These calculated values have been blurred a little, so none is exact

{"formula": "SiC", "sg": "P63mc", "case": "As(i) carrying total charge +1, 4H, unpaired electrons: 2", "xc": "approximate r2SCAN", "remark": "If the spin changes on the way, to 0 unpaired electrons, the barrier in HSE06 could be as low as 3.06 eV", "diffusion barrier (within the (0 0 1) plane) [eV]": 2.44}
{"formula": "cubic Y2O3", "sg": "Ia-3", "case": "O interstitial beside an O atom at an interstitial site", "xc": "approximate HSE06", "complex binding energy, O_i(0) + O_i(0) → O_i–O_i(0) [eV]": -0.37}
{"formula": "o-HfO2", "sg": "Pca21", "case": "complex of an empty O lattice site and Mg occupying one Hf site at nearest-neighbour separation", "xc": "approximate HSE06", "remark": "the host may rearrange around Mg_Hf–v_O(+2)", "+2/0 ionization level above the VBM [eV]": 1.38}
{"formula": "tetragonal SrTiO3", "case": "interstitially diffusing B in the +3 charge state", "xc": "approximate r2SCAN", "migration barrier (in all three dimensions) [eV]": 1.76}
{"formula": "c-In2O3", "case": "magnesium on the indium site paired with substitutional magnesium on the indium sublattice", "xc": "approximate HSE06", "defect-pair binding energy for Mg_In(0) + Mg_In(0) → Mg_In–Mg_In(0) [eV]": 1.38}
{"formula": "zircon, ZrSiO4", "case": "-1 state of interstitially diffusing Sb", "xc": "approximate r2SCAN", "hopping barrier for long-range diffusion (along [0 0 1]) [eV]": 0.38}
{"formula": "β-Ga2O3", "case": "substitutional Zn on the Ga site paired with the C_O substitutional defect at nearest-neighbour distance", "xc": "approximate HSE06", "ε(0/-1) above the valence band maximum [eV]": 2.88}
{"formula": "monoclinic ZrO2", "case": "Nb-on-Zr substitution immediately neighbouring interstitial H", "xc": "approximate HSE06", "transition level above valence band (+2/+1) [eV]": 3.48}
{"formula": "ZnO", "sg": "P63mc", "case": "hydrogen migration by the interstitial mechanism, wurtzite, charge +1", "xc": "approximate HSE06", "migration barrier (in all three dimensions) [eV]": 0.53}
{"formula": "zinc-blende GaP", "case": "O on P's site next to O on P's site", "xc": "approximate HSE06", "binding energy (Fermi level at the conduction band's bottom) [eV]": 0.31}
{"formula": "α-quartz SiO2", "case": "F_O-S_O pair", "xc": "approximate HSE06", "remark": "the host may rearrange around F_O–S_O(+2)", "association energy for F_O(+1) + S_O(+1) → F_O–S_O(+2) [eV]": -0.85}
{"formula": "NiSi2", "sg": "Fm-3m", "case": "Zr on the Ni site paired with a Ni vacancy, fluorite-type", "xc": "approximate r2SCAN", "remark": "In r2SCAN the search met a form with two or more host atoms on other elements' sites, 2.4 eV under the path's top; The r2SCAN search in 96 sites also met a path whose top is at only about 3.2 eV", "migration barrier (at least along [0 1 1]) [eV]": 3.52}
{"formula": "α-Al2O3", "case": "Hf occupying one Al site directly beside N on the O sublattice", "xc": "approximate HSE06", "binding energy at E_F = mid-gap [eV]": 0.82}
{"formula": "zinc-blende GaAs", "case": "Cu on Ga's site next to Ga on As's site", "xc": "approximate HSE06", "remark": "Cu_Ga–Ga_As can rearrange into a lower defect", "binding energy (positive if they attract) (Cu_Ga(-1) + Ga_As(+1) → Cu_Ga–Ga_As(0)) [eV]": 1.87}
{"formula": "anatase TiO2", "case": "Ta(i), q = +5", "xc": "approximate HSE06", "remark": "In r2SCAN a form with the displaced host atom further from the guest, or the host further rearranged, lies up to 0.3 eV below the lowest compact form", "migration energy (in all three dimensions) [eV]": 2.18}
{"formula": "rock-salt MgO", "case": "Ti-on-Mg substitution in the first coordination shell of substitutional F on the O site", "xc": "approximate HSE06", "binding energy (attraction positive) for F_O(+1) + Ti_Mg(0) + e⁻ → F_O–Ti_Mg(0) [eV]": 0.07}